Cd2GeRu in Pmmn; ML-r²SCAN; interband ε_2 at 2 eV: 17
Mn2MoAg in P4/mmm; ML-r²SCAN; average volume per atom: 15 Å³/atom
Hf6Ir7Ga16 in Fm-3m; ML-r²SCAN; plasmonic figure of merit −ε′/ε″ at 633 nm: 0.0
Au24Ga8Ir9Ta3 in P-42m; ML-r²SCAN; reflectivity at the dip wavelength: 52 %
sodium nitrate in P2_12_12; ML-r2SCAN shifted to the HSE06 gap; direct absorption onset at α = 10 μm⁻¹: 6.2 eV
La5Pd2Ga in I4/mcm; ML-r²SCAN; ratio of bulk modulus to shear modulus: 3.9
K3NbO4 in P-1, Va(Nb) center, optimal growth conditions for forming the defect; ML-r2SCAN+rVV10 with HSE06 band edges (remark: further charges may be stable); ΔE_f(q = +2) with the Fermi energy at the VBM: 0.8 eV
PdSb2 in Pnnm; ML-r²SCAN; bulk modulus B: 91 GPa
Mn2Nb4Si5 in Ibam; ML-r²SCAN; Fermi-surface rms average of v_F: 2.3 ×10⁵ m/s
Cu3F2O2 in C2/c; ML-r2SCAN+rVV10; elastic modulus (E): 84 GPa
Cu2O5Pd3 in Cccm; ML-r2SCAN+U; longitudinal speed of sound: 5.5 km/s
Ag4HgS7Si2 in Cc; ML-r²SCAN; C12: 42 GPa
ClHOZn in Pnma; ML-r²SCAN; frequency ω of the strongest infrared-active mode: 936 cm-1
CrMo2NaS8 in C2/c; ML-r2SCAN+U; E(lowest non-FM order) − E(FM): -4 meV per magnetic atom
Gd2MgO4 in Pnma; ML-r2SCAN+U shifted to the HSE06 gap; direct absorption onset at α = 10 μm⁻¹: 6.0 eV
HKO3Po in P-1; ML-r2SCAN shifted to the HSE06 gap; ideal solar cell efficiency for a 0.5 μm thick absorber with direct absorption only: 0 %